Estimated by a model fitted to DFT

Within ML-r2SCAN+rVV10, Im-3m Li(110) on P4/nmm LaCuOS(101) (remark: this method failed a lab check: work of separation) is found to have an ideal work of separation (W_sep) of 1.27 J m⁻².
cubic CaSe(100) with a cubic Pd₃Sn(111) overlayer was studied in ML-r2SCAN+rVV10 (remark: this method failed a lab check: work of separation), where its ideal work of separation (W_sep) equals 0.98 J m⁻².
Within ML-r2SCAN+rVV10, hexagonal NiAs(101̄1) with a trigonal NiTe₂(0001) overlayer is found to have an ideal work of separation (W_sep) of 1.27 J m⁻².
Within ML-r2SCAN+rVV10, hexagonal MoN(112̄0) with a hexagonal Hf₂S(0001) overlayer is found to have an ideal work of separation (W_sep) of 4.64 J m⁻².
Within ML-r2SCAN+rVV10, D019 Ti₃Al(101̄0) with a hexagonal Tb(101̄0) overlayer is found to have an ideal work of separation (W_sep) of 2.9 J m⁻².
body-centered cubic Ra(110) with a hexagonal MnBi(101̄0) overlayer was studied in ML-r2SCAN+rVV10, where its ideal work of separation (W_sep) equals 1.22 J m⁻².
Within ML-r2SCAN+rVV10, face-centered cubic Pt(111) with a trigonal Ag₂F(011̄1) overlayer is found to have an ideal work of separation (W_sep) of 2.15 J m⁻².
F-43m SiGe(110) on Pm-3m KMgH3(110) was studied in ML-r2SCAN+rVV10, where its ideal work of separation (W_sep) equals 1.61 J m⁻².
cubic Si(110) with a tetragonal Co₂B(101) overlayer was studied in ML-r2SCAN+rVV10 (remark: this method failed a lab check: work of separation), where its ideal work of separation (W_sep) equals 3.78 J m⁻².
Within ML-r2SCAN+rVV10, orthorhombic KCuO₂(010) with a H-phase Ti₂AlN(0001) overlayer (remark: this method failed a lab check: work of separation) is found to have an ideal work of separation (W_sep) of 0.52 J m⁻².
Within ML-r2SCAN+rVV10, monoclinic MoO₂(101̄) with a cubic LuPd(110) overlayer is found to have an ideal work of separation (W_sep) of 2.8 J m⁻².
tetragonal Zr₃Te(110) with a cubic LaRu₂(100) overlayer was studied in ML-r2SCAN+rVV10, where its ideal work of separation (W_sep) equals 4.11 J m⁻².